Surrogate-model predictions

1. I4/mcm Co2B(101) on Pm-3m HoRh(110): surrogate r2SCAN+rVV10 work of separation 3.7 J/m²